Estimates from a network trained on simulations for known or invented materials (not first-principles results)

Crystal & Theory & Remark & Elastic modulus [GPa] \\
\hline
amorphous Co$_{0.71}$Ti$_{0.16}$Cr$_{0.07}$Si$_{0.06}$ alloy & ML-r2SCAN meta-GGA & a learned potential made the glass; the modulus is about 15% above a fully relaxed glass's & 153 \\